Output of a DFT surrogate for materials that may not exist (not simulated directly):

## magnesium sulfide/AlPSb (Sb fraction 0.4375) heterostructure on a (110) GaAs substrate
ML-HSE06 + spin-orbit coupling results
remark: this method failed a lab check
hole barrier from the first layer into the second: -2.49 eV

## Hg0.3125Zn0.4375Cd0.25S/Zn0.3125Mg0.6875S0.25Se0.75 heterostructure on a (110) InP substrate
ML-HSE06 + spin-orbit coupling results
remark: this method failed a lab check
hole barrier from the first layer into the second: 0.38 eV

## AlGaAs (Al fraction 0.25)/InGaP (In fraction 0.625) heterostructure on a (110) GaAs substrate
ML-HSE06 + spin-orbit coupling results
remark: this method failed a lab check
hole barrier from the first layer into the second: 0.25 eV

## In0.5Ga0.5As/AlAs0.25Sb0.75 on In0.75Ga0.25P(001)
ML-HSE06 + spin-orbit coupling results
remark: this method failed a lab check
hole barrier from the first layer into the second: -0.31 eV

## Mg0.1875Cd0.125Zn0.6875O/Mg0.25Cd0.25Zn0.5O heterostructure on a (10−10) GaN substrate
ML-HSE06 + spin-orbit coupling results
remark: this method failed a lab check
hole barrier from the first layer into the second: 0.05 eV

## gallium phosphide/AlAsP (P fraction 0.125) heterostructure on a (110) Zn0.4375Mg0.5625S substrate
ML-HSE06 + spin-orbit coupling results
remark: this method failed a lab check
hole barrier from the first layer into the second: 0.08 eV

## Hg0.5625Zn0.4375S0.3125Te0.6875/aluminum arsenide heterostructure on a (110) GaSb substrate
ML-HSE06 + spin-orbit coupling results
remark: this method failed a lab check
hole barrier from the first layer into the second: 0.17 eV

## SiGe (Ge fraction 0.9375)/In0.125Al0.75Ga0.125As0.625P0.375 heterostructure on a (001) Si0.875Sn0.125 substrate
ML-HSE06 + spin-orbit coupling results
remark: this method failed a lab check
hole barrier from the first layer into the second: 1.13 eV